the potassium zinc chloride KZn5Cl11 in C2/m, no. 12 was studied in ML-r²SCAN+rVV10, where its effective hole mass equals 3.7 m0.

Ca6Sb2PN in Fm-3m, no. 225 was studied in ML-DFT (r2SCAN), where its effective hole mass equals 0.298 m0.